crystal & space group & case & functional & remark & result \\
\hline
amorphous yttrium tellurium titanium oxynitride (Y$_{0.59}$Te$_{0.37}$Ti$_{0.04}$O$_{1.438}$N$_{0.178}$) & - & - & an ML model of a learned potential & - & density 4.99 g/cm³ \\
Ba$_{2}$CrO$_{6}$V & Fm$\bar{3}$m, cubic & - & ML-r2SCAN+U, with HSE06's ε∞ & - & static dielectric constant κ 45.9 \\
HfSbZr$_{2}$ & I$\bar{4}$, tetragonal & - & ML-DFT (r2SCAN) & - & enthalpy of formation -0.52 eV per atom \\
VN (100)/1L-MoS$_{2}$ & - & - & ML-r2SCAN+rVV10 with HSE06 band edges & this method failed a lab check & Schottky barrier to the conduction band 0.22 eV \\
barium gadolinium niobate double perovskite & I4/m, tetragonal & - & ML-DFT (r2SCAN) & - & hole effective mass 2.54 m0 \\
sodium metaniobate & Pm$\bar{3}$m, cubic & - & ML-DFT (r2SCAN) & - & high-frequency dielectric constant 5.43 \\
ReO3 on H-terminated diamond(001) & - & - & ML-r2SCAN with HSE06 band edges & this method failed a lab check & Schottky barrier to the conduction band 4.91 eV \\
B$_{2}$CaS$_{4}$ & P2$_{1}$/c, monoclinic & Ca$_{\mathrm{B}}$ center, in the growth that favours it most & ML-r2SCAN with HSE06 band edges & further charges may be stable & energy of defect formation with the Fermi level at the gap centre 2.03 eV \\
a-Se$_{0.49}$As$_{0.23}$Si$_{0.14}$Ge$_{0.07}$S$_{0.07}$ & - & - & ML-r2SCAN+D3 & a learned potential made the glass & predicted energy gap excluding band tails 1.89 eV \\
Ti$_{3}$Ta/a-SiO$_{2}$ & - & - & ML-DFT (r2SCAN) & a learned potential made the glass; this method failed a lab check & gate electrode EWF 3.81 eV \\
VCuSi & P4/nmm & - & ML-DFT (r2SCAN) & - & enthalpy of formation -0.31 eV per atom \\
OsSiTa & Pnma, orthorhombic & - & ML-DFT (r2SCAN) & - & enthalpy of formation -0.60 eV per atom \\